Learned estimates of DFT results for possibly hypothetical materials:

## Ca2ZnIn (Fm-3m)
ML-r2SCAN results
g(E_F): 0.51 per eV per atom

## orthorhombic FeNi4Pd3 (Immm)
ML-r2SCAN results
g(E_F): 0.8 per eV per atom

## tetragonal Ca2HfPd7Ir3 (I-4m2)
ML-r2SCAN results
g(E_F): 0.69 per eV per atom

## rhombohedral Cr3Si2Ga2 (R-3m)
ML-r2SCAN results
g(E_F): 0.39 per eV per atom